Estimates, from a fitted model

# ML-estimated band gap E_g [electron volts]
ZnK₆Se₄: 2.8
RbZn2BCl1.94Br0.06O3: 6.3
La₀.₉₈Pr₀.₀₂AsS: 0.9
Ga₀.₈Cd₀.₂Sb₀.₈₄Te₀.₁₆: 0.72
Ag₃NiSe₂: 0.34
Co3NiTa2O9 (space group P-3c1): 2.7
GaRb₆Sb₃: 0.76
H₂SnTeS₆: 2.2
Rb₂SnBr₁.₈₂Cl₄.₁₈: 3.6
CaGeN₂: 3.7
C₀.₃Yb₀.₇Cl₂ (space group Fm3̄m): 2.9
Rb2GeBr4.18F1.82: 2.9
Na₃Nb₀.₁₅Mo₀.₈₅O₄F: 4.6
Rb₃PW₃O₁₃: 3.3
AgGa0.61In0.39Te2: 1.2
SrCsSb: 1.5
C₀.₉₂Ge₀.₀₈: 4.2
CsLuSe2: 3.1
Pb₀.₉₄Bi₀.₀₆Se: 0.17
Ta₂YCsSe₇: 1.0
Gd5S7: 2.6
InCdSbS: 0.74
GdB1.2Y1.8O6: 6.1
Nb₂GeO₆: 2.2